Approximate values from a learned model for real and hypothetical materials (not simulated directly).

With ML-r2SCAN+rVV10, we obtain for orthorhombic scandium lead silicide (Sc₂PbSi) in F222 an incompressibility of 80 GPa.